Estimates for ideal, clean interfaces

According to estimated r2SCAN+rVV10, Fm-3m TaN(100) on R-3m RbLaS2(0001) (remark: this method failed a lab check: work of separation) has a work of separation of 0.25 J/m².

At the estimated r2SCAN+rVV10 level, Fm-3m Al(111) on I4/mcm Ta2B(101) shows a work of separation of 3.85 J/m².

At the estimated r2SCAN+rVV10 level, a cadmium selenide (110) [F-43m]/neodymium aluminate (11-20) [R-3c] junction shows a work of separation of 0.69 J/m².

At the estimated r2SCAN+rVV10 level, a chromium monoboride (010) [Cmcm]/copper(111) [Fm-3m] junction shows a work of separation of 3.58 J/m².